Estimates from a network trained on simulations for materials that may not exist.

Pd₂Ga/InGaAs₂(001) Schottky contact | ML-r²SCAN | interface energy: 0.84 J/m²
Pt/AlGaN₂(0001̄) Schottky contact | ML-r²SCAN | interface energy: 0.26 J/m²
CuAl₂/AlN(0001̄) Schottky contact | ML-r²SCAN | interface energy: 1.53 J/m²
La₃Se₄/ZnS(110) Schottky contact | ML-r²SCAN | interface energy: 0.11 J/m²